{"compound": "Bi2TeS2", "space_group": "R-3m", "method": "ML-HSE06 with spin-orbit coupling", "predicted E_gap [eV]": 0.93}
{"compound": "Cs7TlHRu5", "space_group": "R-3", "method": "ML-HSE06", "predicted E_gap [eV]": 0.18}
{"compound": "Sr₄Sn₃O₁₀", "space_group": "I4/mmm", "method": "ML-HSE06", "predicted E_gap [eV]": 3.63}
{"compound": "Li₃B₆H₁₂Se₄Br", "space_group": "P6₃mc", "method": "ML-r2SCAN", "total (electronic + ionic) dielectric constant": 5.27}
{"compound": "Rh3Bi2S", "space_group": "I4/mmm", "system": "(110) surface", "method": "ML-r2SCAN", "work function Φ [eV]": 4.28}
{"compound": "Er₃Ga₅", "space_group": "P222₁", "method": "ML-r2SCAN", "shear modulus G [GPa]": 49}
{"compound": "Zn₅In₄Rh", "space_group": "P4/mmm", "method": "ML-r2SCAN", "B0 [GPa]": 75}
{"compound": "P4/nmm WO₃(001) on top of P4₂/m La₂Pd₂O₅(100)", "method": "ML-r²SCAN+rVV10 with HSE06 band edges", "valence band offset ΔEv (positive if lower in La₂Pd₂O₅) [eV]": -1.37}
{"compound": "I-42d SiO₂(110)/I4₁/a CaWO₄(001)", "method": "ML-r²SCAN+rVV10", "remark": "this method failed a lab check", "work per unit area to separate the interface into two free surfaces [J/m^2]": 1.97}
{"compound": "Ca10Zn20Cu5Si9S6", "space_group": "Cmc21", "method": "ML-r2SCAN", "plasma frequency [eV]": 2.38}
{"compound": "P6₃/mmc Li₃As(10-10)/F-43m TiPtGe(100)", "method": "ML-r²SCAN+rVV10", "remark": "this method failed a lab check", "work per unit area to separate the interface into two free surfaces [J/m^2]": 1.52}
{"compound": "CaMgIr₄", "space_group": "F-43m", "method": "ML-r2SCAN", "predicted E_gap [eV]": 0.00}
{"compound": "ScSnSb₂Ir₃Pb₂", "space_group": "Pmm2", "method": "ML-r2SCAN", "predicted E_gap [eV]": 0.00}
{"compound": "P63/mmc Cr2AlC(0001) on F-43m CoSe(111)A", "method": "ML-r²SCAN+rVV10 with HSE06 band edges", "remark": "this method failed a lab check", "n-type Schottky barrier [eV]": 0.86}
{"compound": "1L-BiOCl/V(110)", "method": "ML-r²SCAN+rVV10", "ideal work of separation (unrelaxed) [J/m^2]": 2.56}
{"compound": "Cs2Yb4Zr2H12Pd", "space_group": "I4mm", "method": "ML-r2SCAN", "B0 [GPa]": 43.0}